Estimates for ideal, clean interfaces

Pnma BaCeO3(001) on P-3m1 CaMg2N2(0001) / ML-estimated r²SCAN+rVV10 / work of separation: 0.98 J/m²
cubic TmMg (100)/antifluorite K2S (111) interface / ML-estimated r²SCAN+rVV10 (remark: this method failed a lab check: work of separation) / work of separation: 0.47 J/m²
Cr (110) in contact with Al2SiO5 (001) / ML-estimated r²SCAN+rVV10 (remark: this method failed a lab check: a work of adhesion's change between two substrates) / work of separation: 1.56 J/m²
cubic RuAl (100)/monoclinic BaBiO3 (010) interface / ML-estimated r²SCAN+rVV10 (remark: this method failed a lab check: work of separation) / work of separation: 2.89 J/m²
cubic TmAu (110)/cubic PbS (110) interface / ML-estimated r²SCAN+rVV10 (remark: this method failed a lab check: work of separation) / work of separation: 1.63 J/m²
tetragonal Ba2Nb5O9 (001)/cubic LaP (100) interface / ML-estimated r²SCAN+rVV10 (remark: this method failed a lab check: work of separation) / work of separation: 2.08 J/m²
cubic Ba2MgWO6 (110)/orthorhombic BaZnF4 (010) interface / ML-estimated r²SCAN+rVV10 / work of separation: 0.89 J/m²
monoclinic CoGe (001)/bcc Mo (110) interface / ML-estimated r²SCAN+rVV10 / work of separation: 4.34 J/m²
tetragonal NbPd3 (101)/bcc Cs (100) interface / ML-estimated r²SCAN+rVV10 / work of separation: 1.39 J/m²
hexagonal La (0001)/TaN (11-20) (P-6m2) interface / ML-estimated r²SCAN+rVV10 / work of separation: 3.04 J/m²
tetragonal FeNi (100)/orthorhombic CaB2O4 (001) interface / ML-estimated r²SCAN+rVV10 (remark: this method failed a lab check: work of separation) / work of separation: 0.61 J/m²
Pb (111) in contact with Ni2B (101) / ML-estimated r²SCAN+rVV10 (remark: this method has passed no lab check, and failed one on pairs that react) / work of separation: 2.4 J/m²